Throughout this document, values are a machine-learned model's estimates of what the named functional would produce, not calculations or measurements. Some random noise has been added.

If estimated HSE06 is used for the Zr-on-Ge substitution adjacent to interstitial Mo in germanium (remark: all defects neutral), the resulting defect-pair binding energy is about 1.84 eV.
With the estimated r2SCAN functional, the relaxed work of separation (impurity left on the energetically preferred surface) for the NiAl(110)-on-rock salt-type ZrC(001) interface carrying 2.3e14 H atoms per square centimetre (remark: not checked against measurements) works out to about 1.51 J/m2.
Q: What is the estimated r2SCAN+rVV10 separation energy per unit area (after relaxation, impurity kept on the side that minimizes the energy) for the NiAl(110)/HfO2(111) (baddeleyite structure) interface after the addition of H at 8.9 atoms per nm² (remark: this method failed a lab check: a work of adhesion's change between two substrates)? A: 1.2 J/m².
In the estimated r2SCAN description of substitutional Te on the Si site where TiIr3 meets Si(001) (remark: an idealized interface), the interfacial segregation energy (energy at the preferred interface site, taking the semiconductor interior as zero) is -1.5 eV.
For the interfacial segregation energy for the S_Si substitutional defect at the interface of Si(110) with an overlayer of VPt2 (relaxed from COD 1538092) (remark: an idealized interface), the estimated r2SCAN value is -3.0 eV.
The estimated r2SCAN+rVV10 data give the work of separation for the interface between Au(001) and rock salt-type TiN(001) containing N at 1/3 monolayer coverage (remark: this method has passed no lab check, and failed one on pairs that react) as 1.6 J/m².
The value we adopt for the estimated HSE06 association energy (energy released on pairing, with all species neutral) of the B_Ca substitutional defect paired with one Pt atom in an interstitial position at nearest-neighbour distance in CaF2 (Fm-3m) is 2.9 eV.
In the case of a film of Na(110) on LaAlO3(11-20) (rhombohedral perovskite structure) with Cl at 12.4 atoms per nm² at the interface (remark: not checked against measurements), the relaxed adhesion energy (work per area to split the interface, minimized over which surface keeps the impurity) from estimated r2SCAN is about 0.9 J/m2.
The estimated HSE06 value of the total neutral-cluster binding energy for a vacancy whose nearest neighbours include one Mg and two Sb in silicon is 5.5 eV.
Method: estimated HSE06; property: neutral-pair binding energy (positive when the pair is more stable than its separate neutral parts); structure: Ta substituting for Zn and an interstitial Ti atom side by side in ZnSe (F-43m); value: 2.0 eV.
According to estimated r2SCAN, the interfacial segregation energy for the Ti5Ge3 (Mn5Si3 type)/Ge(001) interface with a single Ru interstitial (remark: an idealized interface) equals about -3.3 eV.
What does estimated HSE06 give for the pairing energy (isolated neutral defects minus neutral pair, positive if bound) of one Ta atom in place of a host Zn atom immediately neighbouring substitutional La on the Zn site in ZnO? 0.0 eV.
The estimated r2SCAN prediction for the best-site segregation energy of an interstitial Na atom at the interface of HfSi2 on SiGe(001) (remark: an idealized interface) is -1.87 eV.
The estimated r2SCAN result for the energy of segregation (dopant at the optimal interface site minus dopant in the semiconductor) of the Cr_i defect at the interface of LaC2 (relaxed from COD 4124622) on Si(001) (remark: an idealized interface) is -1.4 eV.
Estimated separation energy per unit area (after relaxation, impurity kept on the side that minimizes the energy) for the Pb(111)/B-ended TaB2(0001) (aluminium diboride structure) junction incorporating H at a coverage of 0.43 ML (remark: not checked against measurements) (estimated r2SCAN): about 0.5 J/m2.
The estimated r2SCAN prediction for the dopant segregation energy of the Al interstitial at the interface of SiGe(110) with an overlayer of TiSi2 (remark: an idealized interface) is -2.6 eV.
The table lists the estimated r2SCAN work of separation after relaxation for the Sn(100)/ZrO2(001) (tetragonal zirconia structure) boundary decorated with B at a coverage of 0.50 ML (remark: not checked against measurements) as 0.3 J/m².
